Estimates for ideal, clean interfaces

When a film of fcc Pt(100) on rhombohedral KYS2(10-14) is calculated with estimated r2SCAN+rVV10 (remark: this method failed a lab check: work of separation), the ideal work of separation is 1.7 J/m^2.
We ran estimated r2SCAN+rVV10 on P63/mcm Ti5Si3(0001) on P63/mmc Cr2AlC(0001) and found that its ideal work of separation is 5.04 J/m^2.
We ran estimated r2SCAN+rVV10 on a film of monoclinic Ni3Sn4(001) on 1T-PtTe2(0001) and found that its ideal work of separation is 0.96 J/m^2.
We ran estimated r2SCAN+rVV10 on a film of cubic LaTe(100) on fcc Pt(110) and found that its ideal work of separation is 3.13 J/m^2.
We ran estimated r2SCAN+rVV10 on a film of cubic RbBr(100) on tetragonal K2PtCl4(001) and found that its ideal work of separation is 0.21 J/m^2.
We ran estimated r2SCAN+rVV10 on a film of rhombohedral KLuS2(10-14) on tetragonal AgYTe2(100) and found that its ideal work of separation is 0.27 J/m^2.
We ran estimated r2SCAN+rVV10 on a film of β′-TaRu(101) on cubic Si(111) (remark: this method failed a lab check: work of separation) and found that its ideal work of separation is 3.6 J/m^2.
We ran estimated r2SCAN+rVV10 on a film of tetragonal YPO4(100) on trigonal PtS2(0001) and found that its ideal work of separation is 0.38 J/m^2.
When a film of cubic Nb3Pt(110) on cubic LaSe(100) is calculated with estimated r2SCAN+rVV10, the ideal work of separation is 2.27 J/m^2.
We ran estimated r2SCAN+rVV10 on a film of hexagonal Cd(10-10) on L12 CuAu3(100) and found that its ideal work of separation is 2.22 J/m^2.
We ran estimated r2SCAN+rVV10 on a film of face-centered cubic Ag(100) on tetragonal CoSn2(100) and found that its ideal work of separation is 1.61 J/m^2.
When Li(110) on HfO2(001) (tetragonal zirconia structure) is calculated with estimated r2SCAN+rVV10 (remark: this method failed a lab check: a work of adhesion's change between two substrates), the ideal work of separation is 1.41 J/m^2.
When a film of tetragonal AlInAs2(100) [zincblende (110)] on γ-Sr2GeSe4(100) is calculated with estimated r2SCAN+rVV10, the ideal work of separation is 0.6 J/m^2.
We ran estimated r2SCAN+rVV10 on a film of cubic SrTl(100) on bcc Nb(110) and found that its ideal work of separation is 2.32 J/m^2.
When a film of rhombohedral KTbS2(10-14) on orthorhombic RuGa2(010) is calculated with estimated r2SCAN+rVV10, the ideal work of separation is 1.09 J/m^2.
We ran estimated r2SCAN+rVV10 on I41/amd Sn(101) on P4/mmm TiAlN2(001) [rock salt (100)] and found that its ideal work of separation is 1.43 J/m^2.
We ran estimated r2SCAN+rVV10 on Pbam Bi2Al4O9(010) on P21/m Bi2In4S9(001) and found that its ideal work of separation is 0.4 J/m^2.
We ran estimated r2SCAN+rVV10 on a film of orthorhombic BiVO4(010) on orthorhombic Sr2Ge(100) and found that its ideal work of separation is 1.21 J/m^2.
We ran estimated r2SCAN+rVV10 on Cu(001) in contact with LaGaO3(120) (remark: this method failed a lab check: a work of adhesion's change between two substrates) and found that its ideal work of separation is 1.19 J/m^2.
We ran estimated r2SCAN+rVV10 on a film of B2 ErMg(110) on chalcopyrite CaGeN2(110) (remark: this method failed a lab check: work of separation) and found that its ideal work of separation is 2.39 J/m^2.
We ran estimated r2SCAN+rVV10 on P63/mmc Ti2AlN(0001) on Pm-3m ZrRh3(111) and found that its ideal work of separation is 5.16 J/m^2.
We ran estimated r2SCAN+rVV10 on a film of hexagonal Cr2AlC(0001) on cubic LaMg(111) and found that its ideal work of separation is 2.98 J/m^2.
We ran estimated r2SCAN+rVV10 on a film of tetragonal Ba3In2O6(001) on half-Heusler ZrCoBi(110) and found that its ideal work of separation is 1.62 J/m^2.
We ran estimated r2SCAN+rVV10 on a film of cubic Cu3Au(111) on fcc Co(110) and found that its ideal work of separation is 3.17 J/m^2.
We ran estimated r2SCAN+rVV10 on P63/mmc C(0001) on Fm-3m SnTe(111) (remark: this method failed a lab check: work of separation) and found that its ideal work of separation is 0.27 J/m^2.
We ran estimated r2SCAN+rVV10 on a film of cubic ZrN(100) on hexagonal NiSb(10-10) and found that its ideal work of separation is 1.42 J/m^2.
We ran estimated r2SCAN+rVV10 on a film of fluorite-type PtIn2(111) on cubic LaH2(111) and found that its ideal work of separation is 1.4 J/m^2.
When a film of hexagonal Zr(10-10) on tetragonal RbAlF4(001) is calculated with estimated r2SCAN+rVV10 (remark: this method failed a lab check: work of separation), the ideal work of separation is 0.23 J/m^2.
We ran estimated r2SCAN+rVV10 on Fd-3m LaRu2(100) on Pbam Ru5Si3(010) and found that its ideal work of separation is 3.85 J/m^2.
When a film of orthorhombic NiFe2O4(100) [spinel (110)] on monoclinic Ba3As14(010) is calculated with estimated r2SCAN+rVV10, the ideal work of separation is 1.03 J/m^2.
We ran estimated r2SCAN+rVV10 on a film of TiSi2(111) [Fddd] on tetragonal Zr2Si(001) and found that its ideal work of separation is 3.68 J/m^2.
When R-3m CdCN2(01-12) on P42/nmc ZrO2(001) is calculated with estimated r2SCAN+rVV10, the ideal work of separation is 1.1 J/m^2.